All results below come from a machine-learned surrogate that estimates what the named method would give; none is a calculation or measurement. Some random noise has been added.

Turning to Pt(001) in contact with LiCl(001) (rock salt structure) across an interface containing a sheet density of 2.9e14 O atoms per cm² (remark: not checked against measurements), the estimated r2SCAN relaxed interfacial work of separation amounts to about 0.3 J/m2.
The estimated r2SCAN+rVV10 relaxed film-substrate work of separation for the Cu(111)/Zr-ended ZrB2(0001) (aluminium diboride structure) interface with Ti at a coverage of 1/3 ML (remark: this method has passed no lab check, and failed one on pairs that react) is about 4.0 J/m².
Density functional theory with estimated r2SCAN puts the film-substrate work of separation (including relaxation, with the impurity remaining on the surface where it is more stable) for a layer of Sn(100) on a substrate of ZrSiO4(101) (zircon structure) with 9.1 B atoms per square nanometre sandwiched between them (remark: not checked against measurements) at 0.50 J/m².
Using estimated r2SCAN, we find that the film-substrate work of separation (including relaxation, with the impurity remaining on the surface where it is more stable) for Sc(0001) bonded to B-ended aluminium diboride-type ZrB2(0001) with a sheet density of 4.9e14 N atoms per cm² in between (remark: not checked against measurements) is about 4.9 J/m2.
For ZrO2-ended cubic perovskite-type BaZrO3(001) coated with TiAl(101), with Al at an areal density of 4.5 nm^-2 at the boundary (remark: this method failed a lab check: a work of adhesion's change between two substrates), the work of separation expected from estimated r2SCAN+rVV10 is 1.45 J/m2.
The estimated r2SCAN+rVV10 functional places the relaxed adhesion energy (work per area to split the interface, minimized over which surface keeps the impurity) for Pt(001) on TiO2(100) (rutile structure) with O at a dose of 7.4e14 cm^-2 between them (remark: this method failed a lab check: a work of adhesion's change between two substrates) at 0.45 J/m2.
Result for the Mg(0001)/YOF(0001) (rhombohedral oxyfluoride structure) junction incorporating an amount of S equivalent to 1/3 ML (remark: not checked against measurements), estimated r2SCAN level, relaxed work of separation (cost per unit area of detaching the film, with the impurity on the more favourable face): 0.3 J/m².
Modelling Cu(111)/HfO2(-111) (baddeleyite structure) with Cr at an areal density of 6.9 nm^-2 between film and substrate (remark: not checked against measurements) with estimated r2SCAN, one finds that the relaxed work of separation (impurity left on the energetically preferred surface) is 1.2 J/m².
Here the relaxed film-substrate work of separation for W(110) on bixbyite-type Sc2O3(110) with Ti at 0.44 monolayer coverage trapped beneath the film (remark: not checked against measurements) is given by estimated r2SCAN as about 2.70 J/m2.
Property: impurity-modified work of separation; system: the NiAl(110)/WSi-ended W5Si3(110) (W5Si3 structure) interface with 1.1e15 S atoms per square centimetre (remark: not checked against measurements); estimated r2SCAN value: 1.1 J/m².
If you need the relaxed adhesion energy (work per area to split the interface, minimized over which surface keeps the impurity) for the TiN(001)/Si2N2O(110) (sinoite structure) interface after the addition of F at 7.9 atoms per nm² (remark: not checked against measurements), estimated r2SCAN gives 1.0 J/m².
System: berlinite-type AlPO4(10-12) coated with Mo(110), with 8.9 atoms/nm² of Al at the boundary (remark: not checked against measurements); functional: estimated r2SCAN; relaxed work of separation (impurity left on the energetically preferred surface): 1.07 J/m2.
The work of separation after relaxation for a layer of Cu(111) on a substrate of ilmenite-type ZnTiO3(0001) with 1.5 atoms of F per square nanometre sandwiched between them (remark: this method failed a lab check: a work of adhesion's change between two substrates), according to estimated r2SCAN+rVV10, is 1.2 J/m².
